1. OS<sub>2</sub>Sm<sub>2</sub> (P2<sub>1</sub>/c, #14), antisite O on the S sublattice (O<sub>S</sub>): ML-r2SCAN with HSE06 band edges (remark: further charges may be stable; 4f levels left out) (+/0) CTL above the VBM 0.23 eV
2. lanthanum tantalum oxide LaTa<sub>3</sub>O<sub>9</sub> (C2/m, #12), Cl replacing O (Cl<sub>O</sub>): ML-r2SCAN with HSE06 band edges (remark: further charges may be stable) (+/0) CTL above the VBM 3.80 eV
3. Pr<sub>4</sub>S<sub>21</sub>Si<sub>5</sub>Sr<sub>4</sub>Zn (P1, #1), H interstitial defect (H<sub>i</sub>): ML-HSE06 (remark: further charges may be stable; 4f levels left out) (+/0) CTL above the VBM 2.15 eV
4. rubidium magnesium tin selenide Rb<sub>2</sub>MgSnSe<sub>4</sub> (I-42m, #121), Mg self-interstitial (Mg<sub>i</sub>): ML-HSE06 (remark: further charges may be stable) (+/0) CTL above the VBM 2.18 eV
5. lutetium copper oxide Lu<sub>3</sub>CuO<sub>5</sub> (Pm, #6), Lu vacancy (V<sub>Lu</sub>): ML-r2SCAN+rVV10 with HSE06 band edges (remark: further charges may be stable) (+/0) CTL above the VBM 0.34 eV
6. InAl3P4 (P-43m), Cr on Al's site: ML-DD-RSH-CAM (remark: further charges may be stable) (+/0) CTL above the VBM 0.41 eV
7. cadmium barium sulfide CdBaS<sub>2</sub> (Pmn2<sub>1</sub>, #31), antisite S on the Ba sublattice (S<sub>Ba</sub>): ML-HSE06 (remark: further charges may be stable) (+/0) CTL above the VBM 0.68 eV
8. barium manganese sulfide BaMn<sub>3</sub>S<sub>4</sub> (C2/m, #12), Cl replacing S (Cl<sub>S</sub>): ML-HSE06 (remark: further charges may be stable) (+/0) CTL above the VBM 2.34 eV
9. Sr2MgAs2 (Cmc21), Nd on Sr's site: ML-HSE06 (remark: further charges may be stable; 4f levels left out) (+/0) CTL above the VBM 1.80 eV
10. gold indium molybdenum sulfide AuInMoS<sub>4</sub> (P-1, #2), Hg replacing In (Hg<sub>In</sub>): ML-r2SCAN+rVV10 with HSE06 band edges (remark: further charges may be stable) (+/0) CTL above the VBM 0.24 eV
11. AlMgN<sub>3</sub>Si (Cc, #9), Nb replacing Si (Nb<sub>Si</sub>): ML-HSE06 (remark: further charges may be stable) (+/0) CTL above the VBM 3.31 eV
12. sodium niobate (R-3, #148), antisite Na on the Nb sublattice (Na<sub>Nb</sub>): ML-r2SCAN with HSE06 band edges (remark: further charges may be stable) (+/0) CTL above the VBM 1.75 eV
13. scandium niobate (Pnc2, #30), Zr replacing Sc (Zr<sub>Sc</sub>): ML-HSE06 (remark: further charges may be stable) (+/0) CTL above the VBM 4.24 eV
14. As<sub>3</sub>MgNaO<sub>9</sub> (P-6c2, #188), O vacancy (V<sub>O</sub>): ML-r2SCAN with HSE06 band edges (remark: further charges may be stable) (+/0) CTL above the VBM 1.49 eV
15. CaF2 (Pnma), F vacancy: ML-DD-RSH-CAM (remark: further charges may be stable) (+/0) CTL above the VBM 8.81 eV
16. As<sub>3</sub>Mg<sub>2</sub>PSi<sub>2</sub> (C2, #5), Si vacancy (V<sub>Si</sub>): ML-HSE06 (remark: further charges may be stable) (+/0) CTL above the VBM 0.65 eV